Estimated by a model fitted to DFT

wurtzite AlN, V(N)-mediated I(N) diffusion, q=+3 by estimated r2SCAN → migration barrier 4.58 eV
θ-Al2O3, Re hopping between interstitial positions, q=0 by surrogate r2SCAN → migration barrier 0.61 eV
bulk 2H-MoS2, Sb hopping between interstitial positions, q=+1 by ML-r2SCAN → migration barrier 0.94 eV
bixbyite In2O3, Sn hopping between interstitial positions, q=+2 by estimated HSE06 → migration barrier 1.37 eV